Compound & Space group & Theory & Bulk elastic modulus [GPa] \\
\hline
LaCo$_{2}$In & P4/mmm, no. 123 & ML-r²SCAN & 72 \\
Ba3Nb2O8 & R-3 & ML-r²SCAN & 65 \\
YTaRu$_{3}$OsSn$_{2}$ & Pmm2, no. 25 & ML-r²SCAN & 206 \\
NaVMoO$_{5}$(TeO$_{3}$) & P2$_{1}$/c, no. 14 & ML-r²SCAN & 43 \\